Surrogate-model predictions

With surrogate HSE06, we obtain for Mn on Hf's site next to N on O's site in monoclinic HfO2 a binding energy of the 0 complex of 1.18 eV.